Estimates, from a fitted model

For each compound: ML-estimated workfunction [eV]; ML-estimated melting point [kelvins]; ML-estimated formation enthalpy [eV per atom]; ML-estimated volume per atom [Å^3]; ML-estimated θ_D [K]
YCoCa3O6 is 3.49 2055 -2.99 12.40 498
Mg2Lu4Zr3Se14 is 4.66 1678 -1.74 24.7 234
Ga3Mn5 is 4.27 1279 -0.19 13.83 401
YTe4 is 4.89 1234 -0.84 31.4 175
BaAgSeF is 4.59 1376 -2.23 22.2 229
Ag3TlGeAs2S8 is 5.55 815 -0.26 22.9 197
CoIn is 4.47 1304 -0.03 15.56 303
SrCu is 2.66 877 -0.06 31.3 173
LiLaSiO4 is 4.11 1739 -3.37 12.05 513
In0.2Al0.8Sb is 4.84 1118 -0.23 29.9 269
AlSiTe is 5.04 1297 -0.45 26.5 248
Ni12Ca2As7 is 4.20 1403 -0.51 13.93 345
TlBi0.2Sb0.8Te2 is 4.77 846 -0.23 32.9 162
Na3LaS3 is 3.63 1341 -1.73 24.1 299
Ge4W5 is 4.62 1921 0.00 15.31 377
Ce0.1Dy0.9 is 3.14 1491 -0.05 31.6 162